Neural-network predictions (not first-principles results):

| Formula | Space group | Method | Remark | Predicted least direct gap slope with log volume [eV] |
|---|---|---|---|---|
| LiMg2WO6 | P1 | ML-r2SCAN | - | 0.7 |
| Sr2CoInO5 | Cmc2_1 | ML-r2SCAN | - | 0.5 |
| InMoO4 | P3_121 | ML-r2SCAN+U | - | 0.4 |
| Mg3Nb3AlMoO15 | C2/m | ML-r2SCAN | - | -0.9 |
| RbLiSm2Mo4O16 | C2/c | ML-r2SCAN | 4f levels left out | 1.6 |
| RbBe2(BO3)F2 | R32 | ML-r2SCAN | - | -6.3 |
| Ba5Re3O15Br | P6_3cm | ML-r2SCAN | - | -0.4 |
| ZnSnF6 | R-3 | ML-r2SCAN+U | - | -0.2 |
| MgZn2Se3 | Imm2 | ML-r2SCAN | - | -4.3 |
| CdInAlO4 | I-4 | ML-r2SCAN | - | -2.5 |
| SrAl2F8 | C2/c | ML-r2SCAN | - | -5.3 |
| NaLu(SeO4)2 | P-1 | ML-r2SCAN | - | -1.4 |